# Values estimated by a neural network for possibly hypothetical materials (not first-principles results)

We ran ML-HSEsol on monoclinic Ac1 Ag1 Se2 (space group P2₁/c, no. 14) and found that its εs is 16.8.